Calculated results with some random noise added

wurtzite GaN, F_i-F_i pair by approximate HSE06 (remark: the host may rearrange around F_i–F_i(+1); F_i can rearrange into a lower defect) -> binding energy of the pair in charge state +1 3.22 eV
monoclinic HfO2, H_i-N_i pair by approximate HSE06 (remark: H_i–N_i can rearrange into a lower defect; N_i can rearrange into a lower defect) -> binding energy (positive if they attract) (H_i(+1) + N_i(+1) → H_i–N_i(+2)) 0.56 eV